Surrogate-model predictions

Compound, Functional, Remark, Work of separation [J/m²]
cubic HfRu(110)/rhombohedral NiS(02-21) interface, ML-estimated r2SCAN+rVV10, -, 3.25
hexagonal HfB2(11-20)/tetragonal NbPd3(001) interface, ML-estimated r2SCAN+rVV10, -, 4.72
Fm-3m ZrN(100) on Pna21 ZnSiN2(100), ML-estimated r2SCAN+rVV10, this method failed a lab check: work of separation, 2.12
Os(0001) on a Sr-terminated SrVO3(001) substrate, ML-estimated r2SCAN+rVV10, "this method has passed no lab check, and failed one on pairs that react", 1.25
rhombohedral MgPdF6(01-12)/orthorhombic LaYO3(001) interface, ML-estimated r2SCAN+rVV10, -, 1.55
cubic Pd3Sn(111)/trigonal BaMg2P2(0001) interface, ML-estimated r2SCAN+rVV10, this method failed a lab check: work of separation, 1.46
AlB2-type ThNi2(10-11)/rhombohedral CaCN2(01-12) interface, ML-estimated r2SCAN+rVV10, this method failed a lab check: work of separation, 1.05
F-43m AlAs(110) on P63/mmc InGaO3(0001), ML-estimated r2SCAN+rVV10, -, 1.9
β-Co(100)/face-centered cubic Th(111) interface, ML-estimated r2SCAN+rVV10, -, 4.07
cubic SrHg(111)/monoclinic NbTe2(20-1) interface, ML-estimated r2SCAN+rVV10, -, 1.21
orthorhombic SrCaSi(001)/orthorhombic Sr2Si(001) interface, ML-estimated r2SCAN+rVV10, -, 1.48
orthorhombic Ba2ZnSb2(010)/sillenite-type Bi12SiO20(100) interface, ML-estimated r2SCAN+rVV10, -, 0.97
cubic Mo3Si(110)/L12 Ni3Si(110) interface, ML-estimated r2SCAN+rVV10, -, 6.09
Al(001) on a HfSi(111) substrate, ML-estimated r2SCAN+rVV10, "this method has passed no lab check, and failed one on pairs that react", 2.44
cubic Mo3Ge(100)/cubic CsHgF3(100) interface, ML-estimated r2SCAN+rVV10, this method failed a lab check: work of separation, 3.17
Pm-3n Nb3Au(110) on I-42d CuGaS2(110), ML-estimated r2SCAN+rVV10, this method failed a lab check: work of separation, 2.86
cubic BaNbO3(111)/CaF2-type NiSi2(111) interface, ML-estimated r2SCAN+rVV10, -, 2.7
I-4 Zr3Te(110) on Fm-3m GeTe(100), ML-estimated r2SCAN+rVV10, this method failed a lab check: work of separation, 3.13
Ca(111) on a baddeleyite-type ZrO2(−111) substrate, ML-estimated r2SCAN+rVV10, this method failed a lab check: a work of adhesion's change between two substrates, 1.31
orthorhombic Ag3PS4(100)/cubic HfO2(111) interface, ML-estimated r2SCAN+rVV10, -, 0.56
Fd-3m YPt2(100) on Fddd BaAu2P4(001), ML-estimated r2SCAN+rVV10, this method failed a lab check: work of separation, 2.59
rhombohedral RbSmSe2(0001)/hexagonal MoS2(0001) interface, ML-estimated r2SCAN+rVV10, -, 0.31
Be(0001) on a SnO2(100) substrate, ML-estimated r2SCAN+rVV10, this method failed a lab check: a work of adhesion's change between two substrates, 3.05
hexagonal VP(10-10)/rhombohedral NaN3(11-20) interface, ML-estimated r2SCAN+rVV10, this method failed a lab check: work of separation, 0.27
hexagonal YGa2(0001)/cubic TbHg(110) interface, ML-estimated r2SCAN+rVV10, -, 2.23
hexagonal Tb(10-10)/hexagonal LaCu2(0001) interface, ML-estimated r2SCAN+rVV10, -, 2.88
tetragonal Pd4S(100)/rhombohedral MgTiO3(0001) interface, ML-estimated r2SCAN+rVV10, this method failed a lab check: work of separation, 1.19
Pm-3m PrMg(111) on Cmcm YGe(111), ML-estimated r2SCAN+rVV10, -, 1.84
Ca(111) on a BeO(10−10) substrate, ML-estimated r2SCAN+rVV10, this method failed a lab check: a work of adhesion's change between two substrates, 0.49
Y(0001) on a BaF2(110) substrate, ML-estimated r2SCAN+rVV10, this method failed a lab check: a work of adhesion's change between two substrates, 0.83
TiSi2(010) [Cmcm]/tetragonal PtS(101) interface, ML-estimated r2SCAN+rVV10, this method failed a lab check: work of separation, 2.69
tetragonal NbP(103)/rhombohedral LiCoO2(10-14) interface, ML-estimated r2SCAN+rVV10, this method failed a lab check: work of separation, 1.39